Task: estimate the ML-r²SCAN result for orthorhombic Sr₂ZrTaO₆ (strontium zirconium tantalum oxide) [Pmmn].
Answer: B0 174 GPa

Task: estimate the ML-r²SCAN result for Si(111) contacted by Fe₃Ge.
Answer: specific interface energy γi 1.79 J m-2

Q: What does ML-r²SCAN give for CdSe(0001) contacted by ScIr?
A: The specific interface energy γi is -0.02 J m-2.

Task: estimate the ML-r2SCAN+D3 result for amorphous GeSbS (atomic ratio Ge:Sb:S = 12:20:68) (remark: a learned potential made the glass).
Answer: ΔEf -0.19 eV atom⁻¹

Q: What does an ML model of the study of adsorption in HSE06+D4 (starting from r2SCAN's structures) give for a trigonal C₆H₆IN(0001) slab [P3̄]?
A: The HSE06-D4 Ead of S is 0.87 eV.

Q: What does ML-r2SCAN+rVV10 give for PbLa3I3 [I4132]?
A: The estimated bandgap energy is 0.00 eV.

Q: What does ML-r2SCAN+rVV10 with HSE06 band edges give for Cu(111) on Hf-ended SrHfO3(010) (orthorhombic perovskite structure)?
A: The electron barrier height is 2.58 eV.

Q: What does ML-r2SCAN+rVV10 give for a hexagonal Ca-Ga compound CaGa₅(112̄1) slab [P6/mmm]?
A: The E_vac − EF is 4.02 eV.

Task: estimate the ML-r2SCAN, quasi-harmonic to first order result for TaReB [Pmma].
Answer: direction-averaged linear expansion coefficient αL(300 K) computed with the r2SCAN functional 4.8 10⁻⁶/K

Q: What does ML-r2SCAN+rVV10 give for tetragonal RbGaS₂ (rubidium gallium sulfide) [I4/mcm] (300 K)?
A: The isotopically pure lattice thermal conductivity is 4.0 W m-1 K-1.

Q: What does ML-r²SCAN give for crystalline RhHf in contact with a-Al₂O₃, with 7 O/nm² at the interface (remark: a learned potential made the glass; this method failed a lab check)?
A: The eWF is 4.14 eV.

Q: What does ML-r²SCAN give for triclinic Ca-La-Ga-Ag compound Ca₈LaGa₄Ag₄ [P1]?
A: The plasma frequency is 2.03 eV.